Estimates, from a fitted model

# ML-estimated fundamental gap [electron volts]; ML-estimated Debye temperature [K]; ML-estimated atomic volume [Å³]; ML-estimated bulk modulus [gigapascals]
BaCuSe2 | 1.07 214 26 44.4
Cu4Sn5.6Si1.4S16 | 1.20 273 21 56
GaSb0.9Bi0.1 | 0.44 257 29 57
Ca3O9PdTi2 | 1.94 577 11.2 162
Ti6Ga2Fe2O17 | 1.59 586 10.7 186
CdKS3Sb | 2.24 187 27 22.9
AgRb2SbTe4 [Fddd] | 0.79 131 37 16.6
I20MgNa3Rb6Sc3 | 2.79 127 41 13.7
Cd3K2S8Sn2 | 2.49 190 27 23.1
MgZr3GeWN8 | 2.25 487 11.9 188
PbAu0.4B1.6O3F2 | 3.06 265 12.7 54
C2ClNO2 | 5.26 198 16.6 7.4
Ga4GeS4 | 2.51 295 22 42.8
Ti0.0795Zn1.04Cu2.1Si0.43Ge0.4505O4 | 2.33 370 11.9 117
Lu0.3Ho0.7VO4 [I41/amd] | 3.68 413 13.2 137
Gd2O4Zn | 4.64 367 14.5 124